Estimates, from a fitted model

ML-estimated volume per atom [Å³]:
SrI1.6P0.4H4O2 17.1
FeSb 17.7
La2O7Pt2 13.2
In2Ru 18.8
C6Cs2IrKO6 (Fm-3m, cubic) 18.8
B3Ir7P4 12.3
Ba2GaNbO6 13.1
NdSe2 24